Task: estimate the ML-r2SCAN result for Ga10LaSc in P4_2/nmc.
Answer: Im ε_inter at ħω = 0.5 eV 113

Task: estimate the ML-r2SCAN result for Ba2BiIrO6 in P-1.
Answer: slope of E_g versus pressure -3 meV/GPa

Task: estimate the ML-r²SCAN+rVV10 result for MgGeSe2 in Pmn21.
Answer: transverse acoustic velocity 2.16 km/s

Task: estimate the ML-r²SCAN+U result for In2Na7S6 in Cc.
Answer: predicted slope of E_g versus the natural logarithm of volume -0.98 eV